crystal; symmetry; system; functional; remark; result
barium strontium antimonide BaSrSb; No. 162; (0001) surface; ML-r2SCAN; -; surface energy σ 0.32 J/m2
C2 Sb1 Zr4; No. 63; -; ML-r2SCAN; -; ΔHf -0.87 eV atom⁻¹
B1 La2 Ru2 Si2; No. 12; -; ML-r2SCAN; -; ΔHf -0.81 eV atom⁻¹
hafnium zirconium nitride Hf2ZrN2; No. 165; (11-23) surface; ML-r2SCAN; -; surface energy σ 1.90 J/m2
non-crystalline Ge0.09Te0.91; -; -; ML-r2SCAN with HSE06's shift; "a learned potential made the glass; this method failed a lab check"; predicted band gap energy by the Tauc method 0.51 eV
orthorhombic Zr3AlN(001)/olivine-type Ca2GeO4(010) interface; -; -; ML-r2SCAN+rVV10; this method failed a lab check; separation work 1.71 J/m2
cubic Ca3SnO(110) grown on tetragonal SrAu2O4(110); -; -; ML-r2SCAN+rVV10 with HSE06 band edges; -; valence band offset (Ca3SnO relative to SrAu2O4) 2.39 eV
calcium gallium tin oxide CaGa2SnO6; No. 146; -; ML-HSE06, on the structure from r2SCAN; -; optical dielectric constant ε∞ calculated with HSE06 3.71
In0.6875Al0.3125As0.75Sb0.25/AlAsSb (87.5% Sb) interface, strained to GaAs0.3125Sb0.6875 (001); -; -; ML-HSE06 with spin–orbit coupling; this method failed a lab check; valence band offset (In0.6875Al0.3125As0.75Sb0.25 relative to AlAs0.125Sb0.875) -0.09 eV
copper tin antimonide Cu5Sn6Sb2; No. 166; -; ML-r2SCAN; -; plasma energy ħω_p 6.06 eV
Sc-Zn-Pb compound ScZnPb; No. 186; -; ML-r2SCAN; -; ΔHf -0.35 eV atom⁻¹
tetragonal Ba2ZnN2(001)/C15 YNi2(111) interface; -; -; ML-r2SCAN+rVV10; this method failed a lab check; separation work 2.17 J/m2
magnesium manganese selenide Mg2MnSe3; No. 44; -; ML-HSE06; -; ion-clamped dielectric constant 4.54
Al0.3125Ga0.6875As0.8125P0.1875/GaAs0.8125P0.1875 on GaAs(001); -; -; ML-HSE06 with spin–orbit coupling; this method failed a lab check; conduction band offset (GaAs0.8125P0.1875 relative to Al0.3125Ga0.6875As0.8125P0.1875) -0.21 eV
calcium iron oxide CaFe2O4; No. 7; neutral vacant O site, O-rich; ML-r2SCAN+U; -; formation energy 3.67 eV
amorphous Zn63Ge16Sn14In7 oxide; -; -; ML-r2SCAN+rVV10; a learned potential made the glass; formation energy per atom (E_form) -1.66 eV atom⁻¹